Machine-learning estimates, not calculations

estimated r2SCAN+rVV10 run on PdAs2(100)/rock-salt NbN(100) finished: ideal work of separation = 1.71 J m⁻²
estimated r2SCAN+rVV10 run on hexagonal Co(0001)/MoB(001) finished: ideal work of separation = 5.38 J m⁻²
estimated r2SCAN+rVV10 run on I41/amd MoB(001) on F-43m GaSb(110) (remark: this method failed a lab check: work of separation) finished: ideal work of separation = 1.59 J m⁻²
estimated r2SCAN+rVV10 run on TiN(100)/ScN(100) (remark: this method failed a lab check: work of separation) finished: ideal work of separation = 0.9 J m⁻²